Estimated by a model fitted to DFT

At the surrogate HSE06 level, Cl on O's site next to interstitial K in monoclinic ZrO2 (space group P21/c) shows a binding energy (positive if they attract) (between neutral defects) of 0.56 eV.
According to ML-predicted HSE06, a pair made of a substitutional rhenium impurity at the hafnium site and a substitutional arsenic impurity at the oxygen site in monoclinic HfO₂ (space group P2₁/c) has a binding energy (positive if they attract) (As_O(-1) + Re_Hf(-1) → As_O–Re_Hf(-2)) of 0.9 eV.
At the estimated HSE06 level, a pair made of an interstitial fluorine atom and germanium at a substitutional site in cubic diamond (C) shows a binding energy (positive if they attract) (Ge_C(0) + F_i(-1) → Ge_C–F_i(-1)) of -0.27 eV.
According to surrogate HSE06, a pair made of an interstitial sodium atom and a substitutional phosphorus impurity at the aluminum site in α-Al₂O₃ has a binding energy (positive if they attract) (Fermi level at mid-gap) of -0.65 eV.
According to surrogate HSE06, Y on La's site next to interstitial C in hexagonal La2O3 (space group P-3m1) has a binding energy (positive if they attract) (Y_La(0) + C_i(0) → Y_La–C_i(0)) of 0.38 eV.
According to ML-estimated HSE06, a vacancy of Ge next to interstitial Ni in zinc-blende SiGe (space group F-43m) (an ordered alloy) has a binding energy (positive if they attract) (v_Ge(0) + Ni_i(0) → v_Ge–Ni_i(0)) of 1.54 eV.
At the surrogate HSE06 level, S on C's site next to S on C's site in 4H-SiC (space group P63mc) shows a binding energy (positive if they attract) (between neutral defects) of 0.27 eV.
At the surrogate HSE06 level, B on Ga's site next to Sn on Ga's site in β-Ga2O3 (space group C2/m) shows a binding energy (positive if they attract) (B_Ga(0) + Sn_Ga(+1) → B_Ga–Sn_Ga(+1)) of 0.14 eV.
At the surrogate HSE06 level, a pair made of a substitutional titanium impurity at the zirconium site and a substitutional indium impurity at the zirconium site in hafnium zirconium oxide HfZrO₄ (space group Pc) (alloy in an ordered configuration) shows a binding energy (positive if they attract) (In_Zr(-1) + Ti_Zr(0) → In_Zr–Ti_Zr(-1)) of 0.13 eV.
At the ML-estimated HSE06 level, Hf on In's site next to Li on Ga's site in InGaZnO4 (space group P2/m) (an ordered alloy) shows a binding energy (positive if they attract) (Fermi level at mid-gap) of 0.81 eV.
According to ML-predicted HSE06, a pair made of a substitutional lutetium impurity at the gallium site and a substitutional calcium impurity at the gallium site in gallium nitride GaN has a binding energy (positive if they attract) (Ca_Ga(0) + Lu_Ga(0) → Ca_Ga–Lu_Ga(0)) of 0.01 eV.
At the estimated HSE06 level, a pair made of a substitutional nitrogen impurity at the oxygen site and a substitutional indium impurity at the zirconium site in zircon (O₄SiZr) shows a binding energy (positive if they attract) (In_Zr(-1) + N_O(-1) → In_Zr–N_O(-2)) of -0.4 eV.
At the estimated HSE06 level, a pair made of an interstitial sodium atom and sulfur at a substitutional site in Si shows a binding energy (positive if they attract) (Fermi level at the conduction band's bottom) of 0.78 eV.
At the ML-HSE06 level, a pair made of an interstitial hydrogen atom and a substitutional niobium impurity at the zinc site in zinc oxide ZnO shows a binding energy (positive if they attract) (between neutral defects) of -0.33 eV.
At the surrogate HSE06 level, a pair made of a substitutional niobium impurity at the germanium site and a substitutional fluorine impurity at the oxygen site in tetragonal GeO₂ shows a binding energy (positive if they attract) (F_O(+1) + Nb_Ge(+1) + 2 e⁻ → F_O–Nb_Ge(0)) of -0.2 eV.
According to ML-predicted HSE06, a pair made of an interstitial oxygen atom and a substitutional tantalum impurity at the silicon site in β-N₄Si₃ has a binding energy (positive if they attract) (Ta_Si(0) + O_i(-2) → Ta_Si–O_i(-2)) of 1.08 eV.